Machine-learning estimates for possibly hypothetical materials (not calculations).

| Crystal | Space group | Functional | Formation energy per atom [eV/atom] |
|---|---|---|---|
| AgMg₃O₁₂P₂PdV | C2/c | ML-r2SCAN+rVV10 | -2.40 |